These calculated values have been blurred a little, so none is exact

Compound & Space group & Case & Method & Remark & Result \\
\hline
CdTe & - & Sn(i) carrying total charge +2, zinc-blende & approximate HSE06 & - & activation energy for migration (in all three dimensions) 1.31 eV \\
wurtzite GaN & - & interstitial S atom, q = 0 & approximate r2SCAN & - & diffusion barrier (within the (0 0 1) plane) 1.33 eV \\
WC-type TaN & - & Co_Ta–V_Ta pair & approximate r2SCAN & - & long-range migration barrier (within the (0 0 1) plane) 2.98 eV \\
WS2 & - & mobile interstitial Ca in charge state +2, bulk 2H & approximate r2SCAN & r2SCAN's barrier changed by -0.29 eV from the smaller supercell to the larger, so it may not be converged in the cell's size & migration enthalpy (within the (0 0 1) plane) 1.36 eV \\
GaAs & F-43m & interstitial Ta diffusion, zinc-blende, charge +2, unpaired electrons: 3 & approximate r2SCAN & If the spin changes on the way, to 1 unpaired electrons, the barrier in r2SCAN could be as low as 1.73 eV & migration barrier (in all three dimensions) 1.2 eV \\
Nb & Im-3m & palladium hopping via vacancies, bcc, on Nb's site, paired with a vacancy of Nb & approximate r2SCAN & - & migration barrier (in all three dimensions) 1.18 eV \\
BN & P63/mmc & H in interstitial configuration carrying total charge +1, hexagonal & approximate HSE06 & - & migration barrier (within the (0 0 1) plane) 0.74 eV \\
YOF & - & diffusing P interstitials carrying total charge -1, rhombohedral & approximate r2SCAN & - & migration barrier (in all three dimensions) 1.58 eV \\
zinc-blende GaP & - & Zr atom at an interstitial site in the 0 charge state, unpaired electrons: 2 & approximate r2SCAN & - & migration energy (in all three dimensions) 1.33 eV \\
NiSi & - & Ga on Ni moving with a neighbouring V_Ni, orthorhombic & approximate r2SCAN & - & rate-limiting migration barrier (along [0 1 0]) 2.3 eV \\
ZnSe & F-43m & Hf_int, q = +2, zinc-blende & approximate HSE06 & - & hopping barrier for long-range diffusion (in all three dimensions) 0.91 eV \\
La2O3 & P-3m1 & interstitial Cr diffusion, hexagonal, charge +3, unpaired electrons: 3 & approximate r2SCAN & The lowest form's or the saddle's largest moves, in the smaller cell and then in HSE06, add up to over 0.8 Å, so HSE06's value is less sure & migration enthalpy (within the (0 0 1) plane) 1.63 eV \\